Machine-learning estimates, not calculations

compound, method, remark, work of separation [J/m²]
C2/m Pt3Si(10-1) on P63/mmc Zr(0001), surrogate r2SCAN+rVV10, -, 5
L10 MnPt(001)/tetragonal MoO₂(100), surrogate r2SCAN+rVV10, -, 2.3
cubic Fe₄N(100)/trigonal Ti₆O(0001), surrogate r2SCAN+rVV10, -, 4.7
interface between La(111) and TaN-terminated Ta₂N(101̄1), surrogate r2SCAN+rVV10, "this method has passed no lab check, and failed one on pairs that react", 2.7
orthorhombic HfSi(001)/orthorhombic ThS₂(001), surrogate r2SCAN+rVV10, this method failed a lab check: work of separation, 1.3
hexagonal Cr₂AlC(101̄0)/cubic VH₂(110), surrogate r2SCAN+rVV10, -, 2.7
tetragonal Mo₂B(101)/C15 HfMo₂(110), surrogate r2SCAN+rVV10, -, 6
cubic ScS(100)/AlB2-type YSi₂(101̄0), surrogate r2SCAN+rVV10, -, 1.1
tetragonal Sr₂Nb₅O₉(001)/cubic BaNbO₃(111), surrogate r2SCAN+rVV10, -, 1.9
Heusler Co₂MnGe(111)/cubic LaPb₃(100), surrogate r2SCAN+rVV10, -, 2.7
B2 PrMg(111)/oP₁₀-CrB₄(001), surrogate r2SCAN+rVV10, -, 3.1
orthorhombic Ni₂Ge(100)/scheelite-type CaZnF₄(001), surrogate r2SCAN+rVV10, this method failed a lab check: work of separation, 0.7
P63/mmc Mg(0001) on Pm-3m AuZn(110), surrogate r2SCAN+rVV10, -, 2
tetragonal Zr₃Te(100)/cubic YP(100), surrogate r2SCAN+rVV10, -, 1.7
interface between Ni(111) and Ti₂N(111), surrogate r2SCAN+rVV10, "this method has passed no lab check, and failed one on pairs that react", 3.7
hexagonal LaGa₂(101̄1)/1T-PtTe₂(0001), surrogate r2SCAN+rVV10, -, 1.1
C15 LuIr₂(100)/tetragonal AlInAs₂(001) [zincblende (100)], surrogate r2SCAN+rVV10, this method failed a lab check: work of separation, 2.3
P63/mmc Hf(10-10) on R-3c AlF3(01-12), surrogate r2SCAN+rVV10, this method failed a lab check: work of separation, 1
orthorhombic IrSi(011)/orthorhombic Ir₃Si₄(100), surrogate r2SCAN+rVV10, -, 3.8
R-3m Bi4Se3(0001) on Fm-3m InTe(111), surrogate r2SCAN+rVV10, -, 0.7
I4/mmm TiH2(112) on Fd-3m La2Zr2O7(110), surrogate r2SCAN+rVV10, this method failed a lab check: work of separation, 1
fcc Rh(110)/cubic NaCl(100), surrogate r2SCAN+rVV10, this method failed a lab check: work of separation, 0.8
trigonal BaZnO₂(0001)/SiC(111)A [F4̄3m], surrogate r2SCAN+rVV10, -, 3.2
Pm-3m PdCu3(110) on Immm RbO(011), surrogate r2SCAN+rVV10, this method failed a lab check: work of separation, 0.6
P63/mmc Ru(0001) on P63/mmc Ti2GaN(0001), surrogate r2SCAN+rVV10, -, 5.8
interface between Sr(001) and Mo-terminated MoB₂(0001), surrogate r2SCAN+rVV10, "this method has passed no lab check, and failed one on pairs that react", 1.8
rhombohedral BiFeO₃(112̄0)/tetragonal Cu₂WS₄(001), surrogate r2SCAN+rVV10, -, 0.4
Fd-3m Ge(110) on C2/m Al2O3(100), surrogate r2SCAN+rVV10, -, 0.3
tetragonal CrO₂(101)/trigonal SrMg₂As₂(0001), surrogate r2SCAN+rVV10, this method failed a lab check: work of separation, 1.5
interface between Na(110) and LiYF₄(112), surrogate r2SCAN+rVV10, this method failed a lab check: a work of adhesion's change between two substrates, 0.4
hexagonal Ti(0001)/cubic Ba₃SnO(100), surrogate r2SCAN+rVV10, -, 2
tetragonal TiSb₂(101)/monoclinic LaTaO₄(100), surrogate r2SCAN+rVV10, this method failed a lab check: work of separation, 0.9